CdAs$_{2}$F$_{12}$ (I$\bar{4}$2d) was studied in ML-r2SCAN+U, where its vibrational free energy (50 K) equals 61.2 meV/atom. Within ML-DFT-r2SCAN, Mo$_{2}$Sr$_{3}$O$_{9}$ (C2/c) is found to have a vibrational free energy (50 K) of 61.3 meV/atom. CuInCrS3 (P21/m) was studied in ML-DFT-r2SCAN, where its vibrational free energy (50 K) equals 34.8 meV/atom. Within ML-DFT-r2SCAN, CaS$_{3}$Ga$_{2}$Ta$_{2}$O$_{12}$ (Pn$\bar{3}$) is found to have a vibrational free energy (50 K) of 71.0 meV/atom. Mn5In6Ag4Sn3Ge2 (R-3m) was studied in ML-DFT-r2SCAN, where its vibrational free energy (50 K) equals 20.1 meV/atom. Cs5Ba3Sr2Dy5Te15 (Cmcm) was studied in ML-r2SCAN+rVV10, where its vibrational free energy (50 K) equals 13.7 meV/atom. Within ML-r2SCAN+U, CaMnSiO$_{5}$H (P2$_{1}$2$_{1}$2$_{1}$) is found to have a vibrational free energy (50 K) of 104.7 meV/atom. NiSi$_{3}$Sb$_{4}$ (I$\bar{4}$2m) was studied in ML-DFT-r2SCAN, where its vibrational free energy (50 K) equals 36.3 meV/atom. Within ML-r2SCAN+rVV10, K2Sc3(PO3)3F2 (P63/mmc) is found to have a vibrational free energy (50 K) of 75.6 meV/atom. Within ML-DFT-r2SCAN, Zn$_{7}$CaO$_{8}$ (P3m1) is found to have a vibrational free energy (50 K) of 57.8 meV/atom. BiAs$_{3}$O$_{9}$ (Cc) was studied in ML-r2SCAN+U, where its vibrational free energy (50 K) equals 72.4 meV/atom. Within ML-DFT-r2SCAN, Ga$_{4}$Ni$_{13}$Y$_{6}$ (I$\bar{4}$) is found to have a vibrational free energy (50 K) of 29.6 meV/atom. Mn$_{2}$FeO$_{5}$ (Pbam) was studied in ML-r2SCAN+U, where its vibrational free energy (50 K) equals 73.4 meV/atom. IrInLi$_{2}$S$_{4}$ (R$\bar{3}$m) was studied in ML-DFT-r2SCAN, where its vibrational free energy (50 K) equals 41.2 meV/atom. NiTaSr$_{2}$S$_{5}$ (P2$_{1}$) was studied in ML-DFT-r2SCAN, where its vibrational free energy (50 K) equals 34.4 meV/atom. CrSnMgO$_{6}$ (P$\bar{6}$m2) was studied in ML-DFT-r2SCAN, where its vibrational free energy (50 K) equals 72.6 meV/atom. Sr9Ca6Si10Sb10 (P-6m2) was studied in ML-DFT-r2SCAN, where its vibrational free energy (50 K) equals 27.3 meV/atom. VNi (P4/mmm) was studied in ML-DFT-r2SCAN, where its vibrational free energy (50 K) equals 39.1 meV/atom. Within ML-DFT-r2SCAN, Ga$_{2}$GeO$_{5}$ (Pbcm) is found to have a vibrational free energy (50 K) of 75.2 meV/atom. Within ML-r2SCAN+U, Ca2BiMnO6 (P21/m) is found to have a vibrational free energy (50 K) of 57.8 meV/atom. Zn3Si2SeS5 (Cc) was studied in ML-r2SCAN+rVV10, where its vibrational free energy (50 K) equals 44.8 meV/atom. Within ML-DFT-r2SCAN, MgNa$_{2}$F$_{4}$ (P2$_{1}$/c) is found to have a vibrational free energy (50 K) of 49.3 meV/atom. ThRbF$_{5}$ (P2$_{1}$/c) was studied in ML-DFT-r2SCAN, where its vibrational free energy (50 K) equals 40.0 meV/atom. Within ML-DFT-r2SCAN, Bi3In5O12 (Ia-3d) is found to have a vibrational free energy (50 K) of 51.4 meV/atom.